{"compound": "Mn2Rh2Si28V", "space_group": "I-43m", "method": "ML-r²SCAN", "magnetisation μ_0M [T]": 0.01}
{"compound": "CrCuMn2S6", "space_group": "C2/c", "method": "ML-r2SCAN+rVV10", "magnetisation μ_0M [T]": 0.58}
{"compound": "Co4Ni3RuSc4", "space_group": "I4mm", "method": "ML-r²SCAN", "magnetisation μ_0M [T]": 0.40}
{"compound": "Fe14MgW", "space_group": "P4/mmm", "method": "ML-r²SCAN", "magnetisation μ_0M [T]": 2.04}
{"compound": "Ba2IrMgS6", "space_group": "R-3m", "method": "ML-HSE06", "magnetisation μ_0M [T]": 0.01}
{"compound": "CoUSe3", "space_group": "Pnma", "method": "ML-r²SCAN", "magnetisation μ_0M [T]": 0.33}
{"compound": "CuIr3Sb4V4", "space_group": "P-43m", "method": "ML-r²SCAN", "magnetisation μ_0M [T]": 0.08}
{"compound": "RuMo5N", "space_group": "Cmmm", "method": "ML-r²SCAN", "magnetisation μ_0M [T]": 0.02}